Machine-learning estimates, not calculations

[ML-estimated r2SCAN+rVV10] face-centered cubic Ag(111)/rhombohedral Zr3O(10-11) stack: work of separation = 2.36 J m-2
[ML-estimated r2SCAN+rVV10] rutile-type GeO2(110) with a Ga(010) overlayer (remark: this method failed a lab check: a work of adhesion's change between two substrates): work of separation = 1.51 J m-2
[ML-estimated r2SCAN+rVV10] tetragonal Cu2HgSiTe4(001)/cubic Hg3S2Cl2(100) stack: work of separation = 0.53 J m-2
[ML-estimated r2SCAN+rVV10] cubic GaN(110)/cubic CdSe(110) stack: work of separation = 1.1 J m-2
[ML-estimated r2SCAN+rVV10] Nb2O5(110) with a La(001) overlayer (remark: this method failed a lab check: a work of adhesion's change between two substrates): work of separation = 2.66 J m-2
[ML-estimated r2SCAN+rVV10] orthorhombic PtGe2(010)/tetragonal Hf2Si(101) stack: work of separation = 2.93 J m-2
[ML-estimated r2SCAN+rVV10] antifluorite Be2C(111)/tetragonal Ba2TiSi2O8(110) stack: work of separation = 1.8 J m-2
[ML-estimated r2SCAN+rVV10] orthorhombic BiTi8O7(010)/hexagonal NbN(10-11) stack: work of separation = 2.96 J m-2